compound  symmetry  case  theory  remark  result
FeCoMg$_2$LiS$_5$  C2  -  ML-DFT (r2SCAN)  -  effective hole mass 4.4 m₀
BiLiFr$_2$O$_3$  Pnma  (101) face  ML-DFT (r2SCAN)  -  surface energy 0.21 J/m²
silicon magnesium yttrium titanium oxynitride glass (Si$_{0.33}$Mg$_{0.32}$Y$_{0.29}$Ti$_{0.06}$O$_{0.917}$N$_{0.412}$)  -  -  ML-DFT (r2SCAN)  a learned potential made the glass  estimated E$_g$ including tail states 2.75 eV
Ba$_{0.81}$W$_{0.15}$Si$_{0.04}$O$_{1.34}$ glass  -  -  ML-r2SCAN+rVV10  a learned potential made the glass  Young's modulus of elasticity 38.9 GPa
HfNbC3  R-3  (01-12) surface  ML-DFT (r2SCAN)  -  work function Φ 3.67 eV
IBrF$_2$  C2/c  -  ML-r2SCAN and r2SCAN+rVV10  -  electronic dielectric constant 4.13
Sc2GaInO6  R-3  -  ML-DFT (r2SCAN)  -  electronic dielectric constant 4.25
Sr$_7$GeN$_6$  Pbcn  (101) face, from the bulk band edges  ML-hybrid DFT (HSE06)  -  ionization potential (IP) 2.51 eV
TiZnCu$_2$Te$_4$  P$\bar{4}$2m  (001) face  ML-DFT (r2SCAN)  -  ionization potential (IP) 4.88 eV
PdLaF$_6$  Fm$\bar{3}$m  -  ML-DFT (r2SCAN)  -  effective hole mass 1.30 m₀
GaZnLiS$_3$  I$\bar{4}$2d  (106) face  ML-DFT (r2SCAN)  -  surface energy 0.62 J/m²
amorphous Ni44Pb32Ti24 oxide  -  -  ML-r2SCAN with HSE06's shift  a learned potential made the glass; this method failed a lab check  estimated band gap energy by the Tauc method 3.37 eV